Machine-learning estimates for materials that may not exist (not simulated directly).

ML-HSE run on Sr4Nb2O9 (P63/m) finished: estimated energy band gap = 5.45 eV
ML-HSE run on tetragonal CuThV2O8 (I-4m2) finished: estimated energy band gap = 3.46 eV
ML-HSE run on triclinic C16H19NO2S (P-1) finished: estimated energy band gap = 4.24 eV
ML-GW (G0W0 from HSE06) run on BaCuCrS3 (P-1) finished: estimated energy band gap = 1.59 eV
ML-HSE run on GaIr2Te6 (P321) finished: estimated energy band gap = 0.00 eV
ML-HSE run on triclinic Ba4CuNi2C4N8F9 (P-1) finished: estimated energy band gap = 2.84 eV
ML-HSE run on orthorhombic CeTa14Mo7C7N15 (Amm2) finished: estimated energy band gap = 0.00 eV
ML-HSE run on cubic Ni2SiO4 (Fd-3m) finished: estimated energy band gap = 4.90 eV
ML-HSE run on InGa3N4 (P3m1) finished: estimated energy band gap = 1.78 eV
ML-HSE run on rhombohedral KTi2Nb3O12 (R-3c) finished: estimated energy band gap = 4.32 eV
ML-HSE run on trigonal HfScBr6 (P-31m) finished: estimated energy band gap = 0.77 eV
ML-HSE run on trigonal Ga2SnSe3 (P-3m1) finished: estimated energy band gap = 0.31 eV
ML-HSE run on NaCdAlS3 (Cc) finished: estimated energy band gap = 3.64 eV
ML-HSE run on Pa2Ir6B (Fm-3m) finished: estimated energy band gap = 0.00 eV
ML-HSE run on rhombohedral Pb2NbSe2 (R3m) finished: estimated energy band gap = 0.00 eV
ML-HSE run on trigonal TlCaYCl6 (P312) finished: estimated energy band gap = 5.32 eV
ML-HSE run on monoclinic NaLi4CaMnGaO8 (C2/c) finished: estimated energy band gap = 1.97 eV
ML-HSE run on tetragonal La5Au2Zn3Sb2 (P-42m) finished: estimated energy band gap = 0.00 eV
ML-HSE run on orthorhombic Bi6SnO4(AsO4)4 (Fmm2) finished: estimated energy band gap = 3.63 eV
ML-HSE run on tetragonal SrCu2SiO4 (I-42m) finished: estimated energy band gap = 2.12 eV
ML-HSE run on Li3CaCuTe3 (R3m) finished: estimated energy band gap = 2.33 eV
ML-G0W0 with spin-orbit coupling run on triclinic Li3Ta3TeO12 (P1) finished: estimated energy band gap = 4.94 eV
ML-HSE run on tetragonal MgTiMn2Bi2 (I-42d) finished: estimated energy band gap = 0.05 eV
ML-HSE run on triclinic NbPCl10 (P-1) finished: estimated energy band gap = 3.40 eV
ML-HSE run on tetragonal Rb2InCl3Br2 (P4/mmm) finished: estimated energy band gap = 3.55 eV
ML-HSE run on orthorhombic Ag2SiSeS2 (Imm2) finished: estimated energy band gap = 1.58 eV
ML-HSE run on Hf3Zn3O (Fd-3m) finished: estimated energy band gap = 0.00 eV
ML-HSE run on triclinic BaZn7C8O24 (P-1) finished: estimated energy band gap = 5.90 eV
ML-HSE run on orthorhombic Sb3As (Pmm2) finished: estimated energy band gap = 0.00 eV
ML-HSE run on Mg8InAs5WO20 (Pmma) finished: estimated energy band gap = 3.10 eV
ML-GW (G0W0 from r²SCAN) run on orthorhombic LiBaScSe3 (Cmcm) finished: estimated energy band gap = 2.59 eV
ML-HSE run on triclinic U14O41(O2) (P-1) finished: estimated energy band gap = 2.91 eV